These calculated values have been blurred a little, so none is exact

With approximate HSE06, we obtain for C at the O position neighboring Cl at the O position in monoclinic zirconium dioxide (P21/c) (remark: a level of C_O–Cl_O may be missing) a transition level above valence band (+3/-1) of 2.68 eV.
Calculations on N at the O position neighboring Si at the Hf position in o-hafnia (Pca21) with approximate HSE06 (remark: some electrons of N_O–Si_Hf(-2) may be the host's own) yield a transition level above valence band (-1/-2) of 5.75 eV.